Surrogate-model predictions

Crystal	Space group	System	Method	Result
cassiterite (SnO2)	-	F_i interstitial beside a Ta atom occupying a Sn site	ML-predicted HSE06	complex binding energy, Ta_Sn(+1) + F_i(-1) → Ta_Sn–F_i(0) 0.77 eV
zircon, ZrSiO4	-	nitrogen replacing an oxygen atom paired with a sodium atom at an interstitial site	surrogate HSE06	complex binding energy for total charge +1 0.17 eV
InGaZnO4	P2/m	P atom occupying an O site beside substitutional Hf on the Zn sublattice, an ordered alloy	surrogate HSE06	neutral binding energy 1.75 eV
monoclinic HfO2	P21/c	one N atom in an interstitial position with an interstitial Hf atom as its nearest neighbour	estimated HSE06	binding energy (positive if they attract) (Fermi level at the host's own trapped hole's level) -3.19 eV
diamond-cubic Ge	-	Cd in place of one Ge atom next to In in place of one Ge atom	ML-HSE06	binding energy (positive if they attract) (Fermi level at mid-gap) -0.63 eV
zinc-blende BAs	-	C on As's site next to P on B's site	ML-predicted HSE06	pair binding energy at total charge +1 1.65 eV
zincite (ZnO)	-	complex of a single Cr interstitial and an extra N atom between lattice sites at nearest-neighbour separation	ML-estimated HSE06	fixed-charge binding energy (q = +2) 1.63 eV
4H-SiC	-	Mn substituting for C paired with a vacancy on the C site	ML-estimated HSE06	reaction energy gain for Mn_C(0) + v_C(+1) → Mn_C–v_C(+1) 2.32 eV
cubic Y2O3	Ia-3	Ca-on-Y substitution in the first coordination shell of one P atom in place of a host Y atom	ML-HSE06	binding energy (positive if they attract) (Ca_Y(-1) + P_Y(+2) → Ca_Y–P_Y(+1)) 0.76 eV
quartz (SiO2)	P3221	substitutional Y on the Si site paired with a single Li interstitial at nearest-neighbour distance	estimated HSE06	association energy for Y_Si(-1) + Li_i(-1) → Y_Si–Li_i(-2) 0.16 eV
zinc-blende GaAs	-	Sr substituting for Ga with In substituting for Ga as its nearest neighbour	estimated HSE06	binding energy associated with In_Ga(0) + Sr_Ga(-1) → In_Ga–Sr_Ga(-1) -0.03 eV
zinc-blende GaSb	-	S substituting for Sb next to a single Cl atom replacing Sb	ML-estimated HSE06	pair binding energy at total charge +2 0.17 eV
wurtzite AlN	P63mc	Ga_Al substitution beside carbon at an aluminum site	ML-HSE06	binding energy of the pair in charge state +2 0.08 eV
HfZrO4	Pc	complex of P in place of one Hf atom and a Sc atom occupying a Hf site, an ordered alloy	surrogate HSE06	binding energy (positive if they attract) (P_Hf(+1) + Sc_Hf(0) → P_Hf–Sc_Hf(+1)) 0.35 eV
β-Ga2O3	-	Te replacing an O atom beside a Si_Ga substitution	estimated HSE06	binding energy for E_F pinned at the conduction band's bottom -0.17 eV
In0.5Ga0.5As, with In and Ga in alternate (001) planes (the real alloy is mostly random)	-	Ti_Ga-Zn_In complex	ML-estimated HSE06	binding energy evaluated at mid-gap 0.28 eV